Estimated by a model fitted to DFT

{"compound": "Nb2C(100)/YH2(111)", "method": "ML-r2SCAN+rVV10", "work of separation [J/m²]": 2.26}
{"compound": "P4/mmm NbIr(110) on Cmcm ZrGe2(021)", "method": "ML-r2SCAN+rVV10", "work of separation [J/m²]": 3.68}
{"compound": "Ta4N5(001)/CdAs2O6(10-12)", "method": "ML-r2SCAN+rVV10", "remark": "this method failed a lab check: work of separation", "work of separation [J/m²]": 2.37}
{"compound": "Pbam Ru5Si3(110) on I-4 BAsO4(100)", "method": "ML-r2SCAN+rVV10", "remark": "this method failed a lab check: work of separation", "work of separation [J/m²]": 1.19}
{"compound": "P42/mnm IrO2(110) on P63/mmc Mg(0001)", "method": "ML-r2SCAN+rVV10", "work of separation [J/m²]": 3.53}
{"compound": "CsAu(110)/rhombohedral CuAlO2(01-12)", "method": "ML-r2SCAN+rVV10", "work of separation [J/m²]": 0.75}
{"compound": "KMgF3(100)/AlNbO4(001)", "method": "ML-r2SCAN+rVV10", "work of separation [J/m²]": 1.27}
{"compound": "Nb2Se(001)/Pt2Si(112)", "method": "ML-r2SCAN+rVV10", "work of separation [J/m²]": 1.68}
{"compound": "GaP(100)/TiP2S6(100)", "method": "ML-r2SCAN+rVV10", "work of separation [J/m²]": 0.31}
{"compound": "Nb2Se(001)/HfTe3(001)", "method": "ML-r2SCAN+rVV10", "work of separation [J/m²]": 0.73}
{"compound": "Na(110)/Ti2C(100)", "method": "ML-r2SCAN+rVV10", "work of separation [J/m²]": 1}
{"compound": "ZrSi2(010)/Al2TiO5(010)", "method": "ML-r2SCAN+rVV10", "remark": "this method failed a lab check: work of separation", "work of separation [J/m²]": 1.59}